Estimated by a model fitted to DFT

crystal, theory, remark, result
TiSi₂(010) (Fddd)/Li(111) (Im3̄m) junction, ML-r²SCAN+rVV10, -, work per unit area to separate the interface into two free surfaces 2.02 J m-2
BaF₂(111) (Fm3̄m)/CuI(111)B (F4̄3m) junction, ML-r²SCAN+rVV10, -, work per unit area to separate the interface into two free surfaces 0.24 J m-2
Fm-3m PtSn2(111) on I4/mmm Ca4As2O(101), ML-r²SCAN+rVV10, this method failed a lab check: work of separation, work per unit area to separate the interface into two free surfaces 1.14 J m-2
Nb₃Pt(111) (Pm3̄n)/BN(0001) (P6₃/mmc) junction, ML-r²SCAN+rVV10, this method failed a lab check: work of separation, work per unit area to separate the interface into two free surfaces 0.75 J m-2
film of Ni(111) on La₂SiO₅(100) (X1 oxyorthosilicate structure), ML-r²SCAN+rVV10, this method failed a lab check: a work of adhesion's change between two substrates, reversible work per unit area to separate the interface into two free surfaces 1.22 J m-2
ErAs(100) (Fm3̄m)/PbTe(100) (Fm3̄m) junction, ML-r²SCAN+rVV10, this method failed a lab check: work of separation, work per unit area to separate the interface into two free surfaces 0.62 J m-2
Pm-3m YMg(100) on P6422 TaSi2(10-11), ML-r²SCAN+rVV10, -, work per unit area to separate the interface into two free surfaces 3.17 J m-2
Ir₃Si(101) (I4/mcm)/Ta(110) (Im3̄m) junction, ML-r²SCAN+rVV10, -, work per unit area to separate the interface into two free surfaces 6.11 J m-2
TiSe₂(0001) (P3̄m1)/NdCd(111) (Pm3̄m) junction, ML-r²SCAN+rVV10, -, work per unit area to separate the interface into two free surfaces 1.85 J m-2
TaNi₂(110) (I4/mmm)/HfB₁₂(111) (Fm3̄m) junction, ML-r²SCAN+rVV10, -, work per unit area to separate the interface into two free surfaces 5.65 J m-2
YMg(110) (Pm3̄m)/B₁₃C₂(011̄5) (R3̄m) junction, ML-r²SCAN+rVV10, -, work per unit area to separate the interface into two free surfaces 3.69 J m-2
Pt(111) (Fm3̄m)/TiAl₃(101) (I4/mmm) junction, ML-r²SCAN+rVV10, -, work per unit area to separate the interface into two free surfaces 5.07 J m-2
TiTc(110) (Pm3̄m)/HoMg(110) (Pm3̄m) junction, ML-r²SCAN+rVV10, -, work per unit area to separate the interface into two free surfaces 3.09 J m-2
Er(0001) (P6₃/mmc)/InGaSb₂(100) (P4̄m2) [zincblende (110)] junction, ML-r²SCAN+rVV10, this method failed a lab check: work of separation, work per unit area to separate the interface into two free surfaces 2.19 J m-2
Ta(110) (Im3̄m)/Na₂S(110) (Fm3̄m) junction, ML-r²SCAN+rVV10, this method failed a lab check: work of separation, work per unit area to separate the interface into two free surfaces 1.28 J m-2
Ru₂Si(010) (Pnma)/Li(110) (Im3̄m) junction, ML-r²SCAN+rVV10, -, work per unit area to separate the interface into two free surfaces 2.39 J m-2
P-3m1 TiS2(0001) on C2/c Y2GeO5(20-1), ML-r²SCAN+rVV10, -, work per unit area to separate the interface into two free surfaces 0.39 J m-2
Na(110) (Im3̄m)/Co(111) (Fm3̄m) junction, ML-r²SCAN+rVV10, -, work per unit area to separate the interface into two free surfaces 1.51 J m-2
Si(110) (Fd3̄m)/RbCl(110) (Fm3̄m) junction, ML-r²SCAN+rVV10, -, work per unit area to separate the interface into two free surfaces 0.34 J m-2
Na₂PtO₂(011) (Immm)/GdNbO₄(010) (C2/c) junction, ML-r²SCAN+rVV10, -, work per unit area to separate the interface into two free surfaces 0.61 J m-2
Y₂BiO₂(103) (I4/mmm)/AlTi₄N₃(0001) (P6₃/mmc) junction, ML-r²SCAN+rVV10, -, work per unit area to separate the interface into two free surfaces 2.67 J m-2
La(001) on LaGaO3(010) (orthorhombic perovskite structure), ML-r²SCAN+rVV10, this method failed a lab check: a work of adhesion's change between two substrates, reversible work per unit area to separate the interface into two free surfaces 3.55 J m-2
Ti(101̄1) (P6₃/mmc)/LaCu₂(101̄1) (P6/mmm) junction, ML-r²SCAN+rVV10, -, work per unit area to separate the interface into two free surfaces 2.91 J m-2
Bi₄Se₃(0001) (R3̄m)/Ag₂F(101̄0) (P3̄m1) junction, ML-r²SCAN+rVV10, -, work per unit area to separate the interface into two free surfaces 0.73 J m-2
Pt(111) on YB-ended YB2(11−21) (aluminium diboride structure), ML-r²SCAN+rVV10, "this method has passed no lab check, and failed one on pairs that react", reversible work per unit area to separate the interface into two free surfaces 4.55 J m-2
Co₂MnSi(110) (Fm3̄m)/LiZn(100) (Fd3̄m) junction, ML-r²SCAN+rVV10, -, work per unit area to separate the interface into two free surfaces 2.36 J m-2
LaCuO₃(011̄2) (R3̄c)/AuSn(101̄0) (P6₃/mmc) junction, ML-r²SCAN+rVV10, -, work per unit area to separate the interface into two free surfaces 2.6 J m-2
Ba₂Nb₅O₉(001) (P4/mmm)/PrB₆(111) (Pm3̄m) junction, ML-r²SCAN+rVV10, -, work per unit area to separate the interface into two free surfaces 1.13 J m-2
ScB₂(101̄1) (P6/mmm)/HfS₂(0001) (P3̄m1) junction, ML-r²SCAN+rVV10, this method failed a lab check: work of separation, work per unit area to separate the interface into two free surfaces 0.85 J m-2
TiSi(110) (Pnma)/HfC(100) (Fm3̄m) junction, ML-r²SCAN+rVV10, -, work per unit area to separate the interface into two free surfaces 2.2 J m-2
SrMg(111) (Pm3̄m)/RhTe(101̄0) (P6₃/mmc) junction, ML-r²SCAN+rVV10, -, work per unit area to separate the interface into two free surfaces 2.05 J m-2
film of CuZn(110) on TaB(111) (CrB structure), ML-r²SCAN+rVV10, "this method has passed no lab check, and failed one on pairs that react", reversible work per unit area to separate the interface into two free surfaces 3.3 J m-2